A fitted model's guesses for materials that may not exist (not simulated directly).

As2 Ba2 O1 Sr2 [I4/mmm, tetragonal]; ML-r2SCAN+rVV10 shifted to the HSE06 gap; estimated absorption onset relative to the band gap: 0.010 eV
Au1 Co1 Cu1 Zn4 [Fm-3m, cubic]; ML-DFT-r2SCAN; average imaginary part of the interband relative permittivity (800–2500 nm): 49.6